Estimates for ideal, clean interfaces

Compound  Functional  Remark  Result
Sc5Ge3(10-10) [P63/mcm]/BaO2(001) [I4/mmm]  ML-predicted r²SCAN+rVV10  this method failed a lab check: work of separation  separation work 5.77 J m⁻²
HfB2(11-20) [P6/mmm]/ZnSnF6(01-12) [R-3]  ML-predicted r²SCAN+rVV10  this method failed a lab check: work of separation  separation work 1.62 J m⁻²
AuSn(0001) [P63/mmc]/NbB2(0001) [P6/mmm]  ML-predicted r²SCAN+rVV10  -  separation work 3.38 J m⁻²
CoB(210) [Pnma]/YZn(100) [Pm-3m]  ML-predicted r²SCAN+rVV10  -  separation work 3.69 J m⁻²
Y2C(10-14) [R-3m]/ZrW2(110) [Fd-3m]  ML-predicted r²SCAN+rVV10  -  separation work 3.13 J m⁻²
NiSb2(101) [Pnnm]/Ge(100) [Fd-3m]  ML-predicted r²SCAN+rVV10  this method failed a lab check: work of separation  separation work 1.37 J m⁻²
SrTiO3(100) [Pm-3m]/AlP(100) [F-43m]  ML-predicted r²SCAN+rVV10  -  separation work 1.87 J m⁻²
Cu(100) [Fm-3m]/ZrCl2(0001) [R3m]  ML-predicted r²SCAN+rVV10  this method failed a lab check: work of separation  separation work 0.36 J m⁻²
Sc2C(0001) [P-3m1]/InSe(0001) [P63/mmc]  ML-predicted r²SCAN+rVV10  this method failed a lab check: work of separation  separation work 1.92 J m⁻²
Fm-3m Cu(110) on Fddd TiGe2(001)  ML-predicted r²SCAN+rVV10  -  separation work 2.63 J m⁻²
Cu3Ge(100) [Pmmn]/Ga2O3(0001) [R-3c]  ML-predicted r²SCAN+rVV10  this method failed a lab check: work of separation  separation work 0.98 J m⁻²
KLuS2(0001) [R-3m]/BeS(111)B [F-43m]  ML-predicted r²SCAN+rVV10  -  separation work 0.33 J m⁻²
AlB2(10-12) [P6/mmm]/CrN(100) [Fm-3m]  ML-predicted r²SCAN+rVV10  this method failed a lab check: work of separation  separation work 2.33 J m⁻²
Th(111) [Fm-3m]/SrPd5(11-21) [P6/mmm]  ML-predicted r²SCAN+rVV10  -  separation work 3.69 J m⁻²
Co2FeAl(110) [Fm-3m]/PrMg(100) [Pm-3m]  ML-predicted r²SCAN+rVV10  -  separation work 2.93 J m⁻²
Pnma SrNbO3(010) on Im-3m Cr(100)  ML-predicted r²SCAN+rVV10  -  separation work 3.62 J m⁻²
Mo5Si3(110) [I4/mcm]/Ir(111) [Fm-3m]  ML-predicted r²SCAN+rVV10  -  separation work 5.3 J m⁻²
AuZn(100) [Pm-3m]/SnO2(100) [P42/mnm]  ML-predicted r²SCAN+rVV10  this method failed a lab check: work of separation  separation work 1.81 J m⁻²
Sb(0001)/YSi(111) interface  ML-predicted r²SCAN+rVV10  this method has passed no lab check, and failed one on pairs that react  ideal work of separation (W_sep) 0.86 J m⁻²
Pt(100) [Fm-3m]/YB6(110) [Pm-3m]  ML-predicted r²SCAN+rVV10  -  separation work 4.35 J m⁻²
PdTe(10-11) [P63/mmc]/Ag(100) [Fm-3m]  ML-predicted r²SCAN+rVV10  -  separation work 1.44 J m⁻²
Fe4N(110) [Pm-3m]/ErMg(100) [Pm-3m]  ML-predicted r²SCAN+rVV10  -  separation work 3.12 J m⁻²
NbSe2(0001) [P63/mmc]/TiSi2(001) [Fddd]  ML-predicted r²SCAN+rVV10  -  separation work 1.23 J m⁻²
BaTiO3(110) [P4mm]/Rb3AuO(110) [Pm-3m]  ML-predicted r²SCAN+rVV10  -  separation work 0.59 J m⁻²